formula	symmetry	case	functional	remark	result
tetragonal Cd1 P4 Si2 Zn1	I-4, No. 82	Bi$_{P}$ center, in the growth that favours it most	ML-r2SCAN with HSE06 band edges	further charges may be stable	energy of defect formation with the Fermi level at the gap centre 1.6 eV
monoclinic Cu2 Ga2 S3 Se1	C2, No. 5	Co$_{Cu}$ center, in the growth that favours it most	ML-r2SCAN with HSE06 band edges	further charges may be stable	energy of defect formation with the Fermi level at the gap centre 0.3 eV
rhombohedral Cd1 P1 S1 Sc1	R3m, No. 160	Fe$_{Cd}$ center, in the growth that favours it most	ML-r2SCAN with HSE06 band edges	further charges may be stable	energy of defect formation with the Fermi level at the gap centre 0.7 eV
rhombohedral S2 Ti1	R-3m, No. 166	Mg$_{Ti}$ center, in the growth that favours it most	ML-r2SCAN+rVV10 with HSE06 band edges	further charges may be stable	energy of defect formation with the Fermi level at the gap centre 1.3 eV
monoclinic O6 Sn1 Zr2	C2/c, No. 15	H$_{i}$ center, in the growth that favours it most	ML-r2SCAN with HSE06 band edges	further charges may be stable	energy of defect formation with the Fermi level at the gap centre 0.0 eV
trigonal Ga1 Se1 Si1	P-3m1, No. 164	V$_{Se}$ center, in the growth that favours it most	ML-r2SCAN+rVV10 with HSE06 band edges	further charges may be stable	energy of defect formation with the Fermi level at the gap centre 1.9 eV
triclinic In4 O12 Sn3	P1, No. 1	Al$_{Sn}$ center, in the growth that favours it most	ML-r2SCAN with HSE06 band edges	further charges may be stable	energy of defect formation with the Fermi level at the gap centre 1.7 eV
tetragonal La4 Nb3 O16 V1	P-4, No. 81	H$_{i}$ center	an ML model of the study of a defect (r2SCAN, against HSE06's band edges)	further charges may be stable	ΔH$_{f}$ of the defect at E$_{F}$ = E$_{VBM}$ + E$_{g}$/2 in its most favorable growth limit 0.3 eV
MgF2	P42/mnm	S on F's site, in the growth that favours it most	ML-r2SCAN with HSE06 band edges	further charges may be stable	energy of defect formation with the Fermi level at the gap centre 3.3 eV
orthorhombic Mg1 N7	Imma, No. 74	Mn$_{i}$ center	an ML model of the study of a defect (r2SCAN, against HSE06's band edges)	further charges may be stable	ΔH$_{f}$ of the defect at E$_{F}$ = E$_{VBM}$ + E$_{g}$/2 in its most favorable growth limit 2.8 eV
LaSi2P6	Cmc21	O on P's site, in the growth that favours it most	ML-r2SCAN with HSE06 band edges	further charges may be stable	energy of defect formation with the Fermi level at the gap centre 2.1 eV
tetragonal Cs2 Pd1 S8 Se4 Si5	I4/mcm, No. 140	N$_{S}$ center	an ML model of the study of a defect (r2SCAN, against HSE06's band edges)	further charges may be stable	ΔH$_{f}$ of the defect at E$_{F}$ = E$_{VBM}$ + E$_{g}$/2 in its most favorable growth limit 2.6 eV
rhombohedral Al1 Fe4 Ge1 O8	R3, No. 146	Al$_{i}$ center, in the growth that favours it most	ML-r2SCAN with HSE06 band edges	further charges may be stable	energy of defect formation with the Fermi level at the gap centre 4.0 eV
Cu2In2TeS3	C2	interstitial H	an ML model of the study of a defect (r2SCAN, against HSE06's band edges)	further charges may be stable	ΔH$_{f}$ of the defect at E$_{F}$ = E$_{VBM}$ + E$_{g}$/2 in its most favorable growth limit 1.4 eV
rhombohedral Hg1 Mg1 S1 Se1	R3m, No. 160	Te$_{Se}$ center	an ML model of the study of a defect (r2SCAN+rVV10, against HSE06's band edges)	further charges may be stable	ΔH$_{f}$ of the defect at E$_{F}$ = E$_{VBM}$ + E$_{g}$/2 in its most favorable growth limit 0.1 eV
NbS4	C2/c	F on S's site, in the growth that favours it most	ML-r2SCAN+rVV10 with HSE06 band edges	further charges may be stable	energy of defect formation with the Fermi level at the gap centre 0.6 eV
orthorhombic F4 K1 Pr1	Pnma, No. 62	Co$_{i}$ center	an ML model of the study of a defect (r2SCAN+rVV10, against HSE06's band edges)	further charges may be stable	ΔH$_{f}$ of the defect at E$_{F}$ = E$_{VBM}$ + E$_{g}$/2 in its most favorable growth limit 2.7 eV
rhombohedral F1 O1 Y1	R-3m, No. 166	O$_{F}$ center, in the growth that favours it most	ML-r2SCAN with HSE06 band edges	further charges may be stable	energy of defect formation with the Fermi level at the gap centre -0.8 eV
monoclinic Li3 O4 Ta1	C2/c, No. 15	W$_{Ta}$ center, in the growth that favours it most	ML-r2SCAN with HSE06 band edges	further charges may be stable	energy of defect formation with the Fermi level at the gap centre -0.3 eV
GaAlAs2	I-42d	Si on Al's site, in the growth that favours it most	ML-r2SCAN with HSE06 band edges	further charges may be stable	energy of defect formation with the Fermi level at the gap centre 0.4 eV
monoclinic Cu2 S1 Si1 Te3 Zn1	Cm, No. 8	Tm$_{Zn}$ center	an ML model of the study of a defect (r2SCAN, against HSE06's band edges)	further charges may be stable	ΔH$_{f}$ of the defect at E$_{F}$ = E$_{VBM}$ + E$_{g}$/2 in its most favorable growth limit 2.1 eV
monoclinic Al1 Cu1 Ge1 Te4	P2$_{1}$, No. 4	Cu$_{Al}$ center, in the growth that favours it most	ML-r2SCAN with HSE06 band edges	further charges may be stable	energy of defect formation with the Fermi level at the gap centre 0.5 eV
GaP	F-43m	P on Ga's site, in the growth that favours it most	ML-r2SCAN with HSE06 band edges	further charges may be stable	energy of defect formation with the Fermi level at the gap centre 2.0 eV
LiY(CO3)2	I-42d	C vacancy, in the growth that favours it most	ML-r2SCAN with HSE06 band edges	further charges may be stable	energy of defect formation with the Fermi level at the gap centre 3.0 eV
Fr3InP2	Ibam	In vacancy, in the growth that favours it most	ML-r2SCAN with HSE06 band edges	further charges may be stable	energy of defect formation with the Fermi level at the gap centre 1.4 eV
orthorhombic Rb2 Te3	Pnma, No. 62	H$_{i}$ center, in the growth that favours it most	ML-r2SCAN+rVV10 with HSE06 band edges	further charges may be stable	energy of defect formation with the Fermi level at the gap centre 1.5 eV
tetragonal Ga1 O4 V1	I4$_{1}$/a, No. 88	Ti$_{V}$ center, in the growth that favours it most	ML-r2SCAN with HSE06 band edges	further charges may be stable	energy of defect formation with the Fermi level at the gap centre 1.4 eV
orthorhombic O2 Ti1	Pbca, No. 61	Ta$_{Ti}$ center	an ML model of the study of a defect (r2SCAN, against HSE06's band edges)	further charges may be stable	ΔH$_{f}$ of the defect at E$_{F}$ = E$_{VBM}$ + E$_{g}$/2 in its most favorable growth limit -1.4 eV
orthorhombic Rb2 Sb2 Si1	Ibam, No. 72	Ca$_{Rb}$ center, in the growth that favours it most	ML-r2SCAN+rVV10 with HSE06 band edges	further charges may be stable	energy of defect formation with the Fermi level at the gap centre 0.9 eV
scheelite-type ErVO$_{4}$	-	H$_{i}$ center	an ML model of the study of a defect (r2SCAN, against HSE06's band edges)	further charges may be stable	ΔH$_{f}$ of the defect at E$_{F}$ = E$_{VBM}$ + E$_{g}$/2 in its most favorable growth limit 0.4 eV
tetragonal Cd1 Ga4 S1 Sb4	I-4, No. 82	Y$_{Ga}$ center, in the growth that favours it most	ML-r2SCAN with HSE06 band edges	further charges may be stable	energy of defect formation with the Fermi level at the gap centre 2.1 eV
triclinic Ag1 Bi1 P2 S6	P-1, No. 2	Cl$_{S}$ center, in the growth that favours it most	ML-r2SCAN+rVV10 with HSE06 band edges	further charges may be stable	energy of defect formation with the Fermi level at the gap centre 0.5 eV